Neural-network predictions.

Calculations on (H3O)4RhWF12 in P-1 with ML-HSE06 hybrid DFT yield an estimated band gap of 2.4 eV.